Surrogate-model predictions

{"formula": "germanium-I", "case": "N-P pair (N_i–P_Ge)", "xc": "surrogate HSE06", "binding energy Eb for P_Ge^+1 + N_i^-1 → (P_Ge–N_i)^0 (positive if bound) [eV]": 0.91}
{"formula": "alpha-quartz SiO2", "sg": "P3221", "case": "Be on Si's site next to F on O's site", "xc": "ML-predicted HSE06", "binding energy Eb for Be_Si^-1 + F_O^+1 → (Be_Si–F_O)^0 (positive if bound) [eV]": 2.94}
{"formula": "monoclinic hafnium oxide", "sg": "P21/c, No. 14", "case": "N-In pair (N_i–In_Hf)", "xc": "estimated HSE06", "binding energy Eb for In_Hf^-1 + N_i^+1 → (In_Hf–N_i)^0 (positive if bound) [eV]": 0.59}
{"formula": "carbon", "sg": "Fd-3m, No. 227", "case": "Ga-B pair (Ga_C–B_C)", "xc": "surrogate HSE06", "binding energy Eb for B_C^-1 + Ga_C^+1 → (B_C–Ga_C)^0 (positive if bound) [eV]": 2.36}
{"formula": "monoclinic zirconia", "case": "Ga-B pair (Ga_Zr–B_Zr)", "xc": "ML-HSE06", "binding energy Eb for neutral defects (positive if bound) [eV]": 1.34}
{"formula": "zinc-blende AlAs", "sg": "F-43m", "case": "F on As's site next to F on As's site", "xc": "ML-estimated HSE06", "binding energy Eb for EF = Ev + Eg/2 (positive if bound) [eV]": 1.17}
{"formula": "4H-silicon carbide", "sg": "P63mc, No. 186", "case": "Na-S pair (Na_i–S_C)", "xc": "ML-estimated HSE06", "binding energy Eb for S_C^0 + Na_i^+1 → (S_C–Na_i)^+1 (positive if bound) [eV]": 0.46}
{"formula": "tungstenite (tungsten disulfide)", "sg": "P63/mmc, No. 194", "case": "Se-Se pair (Se_S–Se_S)", "xc": "ML-HSE06", "binding energy Eb for Se_S^0 + Se_S^0 → (Se_S–Se_S)^0 (positive if bound) [eV]": -0.1}